Estimated by a model fitted to DFT

With ML-estimated r2SCAN+rVV10, we obtain for hexagonal WC(11-20) on a L12 ThRh3(100) substrate a work per unit area to separate the interface into two free surfaces of 5.06 J m⁻².